Within ML-r²SCAN+rVV10, L-Mg$_2$NF(101) on hexagonal Si$_3$N$_4$(10$\bar{1}$0) (remark: this method failed a lab check) is found to have a separation work of 2.3 J/m^2.
Within ML-r2SCAN meta-GGA, amorphous SiO2/HfO2 with an oxide layer of 50% Ac and 50% Nb (remark: a learned potential made the glass; this method failed a lab check; the HfO2 is largely crystalline) is found to have a V$_{th}$ shift of -0.39 V.
Within ML-r²SCAN+rVV10 with HSE06 band edges, orthorhombic CsO(010)/orthorhombic KO(010), coincidence cell 3 is found to have a hole barrier from the film into the substrate of 0.8 eV.
Within an ML model of a dielectric-dependent hybrid+SOC, a NaSbO$_3$/LaAlO$_3$ heterostructure on a (001) SrTiO$_3$ substrate (remark: this method failed a lab check) is found to have an electron barrier from the first layer into the second layer of 2.8 eV.
Within ML-HSE06+D3, monoclinic Ba$_2$ZnAs$_2$S$_6$ (space group C2, monoclinic) is found to have an estimated bandgap of 2.9 eV.
The (001) surface of BeSiAs2 (space group P21) was studied in ML-r2SCAN meta-GGA, where its specific surface energy equals 0.9 J/m^2.
Within ML-r²SCAN+rVV10, cubic NdSe(100) on cubic ZnFe$_2$O$_4$(110) (remark: this method failed a lab check) is found to have a separation work of 2.4 J/m^2.
A (0001)-oriented surface of rhombohedral LiBiS$_2$ (space group R$\bar{3}$m, rhombohedral) was studied in an ML model of the study of adsorption in HSE06+D4 (starting from r²SCAN's structures), where its E$_{ads}$(H) from HSE06+D4 equals 1.2 eV.
Within ML-r2SCAN meta-GGA, tetragonal Y$_2$WC$_2$O$_2$ (space group I4/mmm, tetragonal) is found to have a bulk modulus B$_0$ of 194 GPa.
Within ML-r²SCAN+rVV10, B2 TmTl(100) on hexagonal WN(10$\bar{1}$2) (remark: this method failed a lab check) is found to have a separation work of 4.3 J/m^2.
Within ML-r²SCAN+rVV10, Ag(001) on K-terminated KMgF$_3$(001) (cubic perovskite structure) (remark: this method failed a lab check) is found to have an ideal work of separation (W$_{sep}$) of 0.3 J/m^2.
Within an ML model of the study of a defect (r²SCAN+rVV10, against HSE06's band edges, with one trapped carrier's self-interaction removed), interstitial Cl in ZnInAsSe (space group R3m) (remark: further charges may be stable) is found to have a formation energy of the defect with the Fermi level at mid-gap, under growth conditions that favour it of 2.3 eV.